Estimated by a model fitted to DFT

Formula; Functional; Remark; Interfacial work of separation [J/m²]
cubic yttrium monoselenide (100)/tetragonal trinickel phosphide (110); surrogate r2SCAN+rVV10; -; 2.07
L21 Co2FeAl (111)/cubic trimolybdenum silicide (100); surrogate r2SCAN+rVV10; -; 4.69
α-W (110)/orthorhombic vanadium monoboride (001); surrogate r2SCAN+rVV10; -; 5.62
trigonal Ti3O (0001)/hexagonal tantalum disulfide (0001); surrogate r2SCAN+rVV10; -; 3.41
hexagonal Ta2GaC (0001)/C15 NdMg2 (111); surrogate r2SCAN+rVV10; -; 3.15
bcc lithium (100)/orthorhombic barium carbonate (101); surrogate r2SCAN+rVV10; this method failed a lab check: work of separation; 0.75
cubic HoTl (110)/orthorhombic Y3TaO7 (100); surrogate r2SCAN+rVV10; this method failed a lab check: work of separation; 1.8
Fm-3m Yb(100) on Cmcm LaRh(010); surrogate r2SCAN+rVV10; -; 1.39
cubic praseodymium hexaboride (111)/antifluorite sodium telluride (111); surrogate r2SCAN+rVV10; this method failed a lab check: work of separation; 0.4
cubic zirconium nitride (100)/cubic zinc diselenide (100); surrogate r2SCAN+rVV10; this method failed a lab check: work of separation; 1.8
413 MAX phase AlTi4N3 (0001)/hexagonal niobium nitride (10-10); surrogate r2SCAN+rVV10; -; 4.87
CsCl-type LiTl (110)/tetragonal germanium dioxide (110); surrogate r2SCAN+rVV10; this method failed a lab check: work of separation; 1.59
cubic titanium nitride (100)/C40 tantalum digermanide (0001); surrogate r2SCAN+rVV10; -; 1.88
trigonal tellurium (10-10)/orthorhombic potassium trisulfide (010); surrogate r2SCAN+rVV10; -; 0.33
cubic calcium (111)/hexagonal indium nitride (0001)A; surrogate r2SCAN+rVV10; this method failed a lab check: work of separation; 2.34
cubic beryllium selenide (111)A/rhombohedral indium monoselenide (0001); surrogate r2SCAN+rVV10; -; 0.26
orthorhombic rhodium(III) oxide (001)/cubic carbon (110); surrogate r2SCAN+rVV10; -; 3.74
P-3m1 Ho2O2Se(01-11) on Pmmm KAuO2(011); surrogate r2SCAN+rVV10; -; 0.72
P63/mmc BaAgSb(10-10) on Pnma Sb2Se3(100); surrogate r2SCAN+rVV10; -; 0.69
tetragonal Ir3Si (101)/cubic lanthanum aluminate (110); surrogate r2SCAN+rVV10; this method failed a lab check: work of separation; 1.56
P21/c Co2Al9(101) on Cmce CoGe2(110); surrogate r2SCAN+rVV10; -; 3.49
cubic Sc3InN (110)/tetragonal molybdenum disilicide (001); surrogate r2SCAN+rVV10; -; 2.76
Fd-3m Ti2C(111) on P4/nmm BaHCl(001); surrogate r2SCAN+rVV10; this method failed a lab check: work of separation; 1.02
hexagonal tungsten diselenide (0001)/monoclinic Ga4GeO8 (20-1); surrogate r2SCAN+rVV10; -; 0.29